Machine-learning estimates, not calculations

Task: estimate the ML-HSE06 result for Si on the Hf site beside a Cd_Hf substitution in o-HfO2 (Pca21) (remark: shallow levels aren't counted).
Answer: +2/+1 charge-state transition energy above the VBM 0.32 eV